Task: estimate the ML-r2SCAN result for the (102) surface of La4Sc4In5Hg6 (#123).
Answer: workfunction 3.5 eV